Surrogate-model predictions for possibly hypothetical materials

Q: What does ML-r2SCAN+rVV10 give for a (101)-oriented HoP₅ surface in P2₁/m (from the bulk band edges) (remark: 4f levels left out)?
A: The ionisation energy is 5.42 eV.

Task: estimate the ML model of the study of adsorption in HSE06 (starting from r2SCAN's structures) result for a (100)-oriented Bi₂AuPd₈ surface in C2/m.
Answer: CO adsorption energy (HSE06) -1.57 eV

Q: What does ML-r2SCAN+rVV10 with HSE06 band edges give for a film of AgCoO₂(0001) on Cu₂CdSiTe₄(001)?
A: The hole barrier from AgCoO₂ into Cu₂CdSiTe₄ is -0.43 eV.

Q: What does ML-r2SCAN+rVV10 with HSE06 band edges give for a Sc₂C(011̄1) contact to rhombohedral LaAlO₃(0001), coincidence cell 4 (remark: this method failed a lab check)?
A: The n-type barrier height is 0.60 eV.